Machine-learning estimates, not calculations

| compound | method | work of separation per unit area [J m-2] |
|---|---|---|
| film of Imma BaPbO₃(001) on Cmc2₁ Zn₂PN₃(100) | surrogate r2SCAN+rVV10 | 1.22 |
| I4/mmm TiAl3(112) on Pnma Ir2Si(010) | surrogate r2SCAN+rVV10 | 4.45 |